Estimated by a model fitted to DFT

Formula & System & Method & Result \\
\hline
Ge-I & complex of the Na_i defect and a single Sn atom replacing Ge at nearest-neighbour separation & estimated HSE06 & binding energy when E_F lies at the valence band's top 0.04 eV \\
zinc-blende GaP & Be_Ga-Hf_Ga complex & surrogate HSE06 & binding energy in the neutral charge state 2.64 eV \\